Machine-learning estimates, not calculations

ML-r2SCAN+rVV10 gives Pnma TiB(001) on P6/mmm LaGa2(0001) a separation work of 3.08 J/m2. ML-r2SCAN+rVV10 gives a film of cubic NbC(100) on orthorhombic BiTi8O7(010) a separation work of 2.04 J/m2. ML-r2SCAN+rVV10 predicts that Fm-3m YP(100) on P-4m2 InGaAs2(001) [zincblende (100)] (remark: this method failed a lab check: work of separation) has a separation work of 1.19 J/m2. ML-r2SCAN+rVV10 predicts that a film of orthorhombic Ag2O3(010) on cubic SrO(100) has a separation work of 1.8 J/m2.